Task: estimate the ML-r2SCAN+rVV10 with HSE06 band edges result for R-3m Bi2Se3(0001) on Pbam Ca2SnO4(010).
Answer: barrier height for holes going from Bi2Se3 to Ca2SnO4 1.33 eV